amorphous Ge22As3Sb9Se66 (at.%) / ML-r2SCAN+rVV10 (remark: a learned potential made the glass) / E-modulus 15.5 GPa
KLiNbOF5 (#129) / ML-DFT (r2SCAN) / electron band mass 21.5 mₑ
amorphous C45H31B24 at 3.318 g/cm³ / ML-r2SCAN+rVV10 (remark: a learned potential made the glass) / E-modulus 627 GPa
SrTa4O8 (#8) / ML-r2SCAN+U / shear modulus μ 112 GPa
KAu3Cl6F6 (#5) / ML-hybrid DFT (HSE06) / estimated energy band gap 2.53 eV
ZnSn3O6 (#206) / ML-DFT (r2SCAN) / bulk modulus 139 GPa
NaScSe2 (#166), (0001)-oriented surface / ML-DFT (r2SCAN) / ionization potential (IP) 2.79 eV
MnAlN2 (#25), (120)-oriented surface / ML-DFT (r2SCAN) / surface formation energy 1.80 J m-2